Machine-learning estimates, not calculations

With ML-HSE06, we obtain for Nb_{Hf}-Hf_{i} in m-hafnia a pair binding energy for Nb_{Hf} (q = -1) + Hf_{i} (q = +1) → (Nb_{Hf}–Hf_{i}) (q = 0) (positive if bound) of 1.34 eV.